ML estimates (not simulated directly)

| crystal | symmetry | method | shear modulus [GPa] |
|---|---|---|---|
| ordered Rb0.5Li0.5C | P4/nmm | ML-r2SCAN meta-GGA | 11.4 |
| ScZr2Rh3 intermetallic | P4/mmm | ML-r2SCAN meta-GGA | 31.2 |
| Ra7Ru4O15Br2 | R-3m | ML-r2SCAN meta-GGA | 28.0 |
| magnesium chromium selenide MgCrSe2 | P4/mmm | ML-r2SCAN meta-GGA | 43.2 |
| Tl3TaSeS3 | C2/m | ML-r²SCAN+rVV10 | 7.1 |
| YbOs2In2 intermetallic | I4/mmm | ML-r2SCAN meta-GGA | 34.3 |
| calcium zinc manganese fluoride CaZnMnF6 | P312 | ML-r²SCAN+U | 29.4 |
| strontium plutonium telluride Sr12Pu8Te27 | P-1 | ML-r²SCAN+U | 17.0 |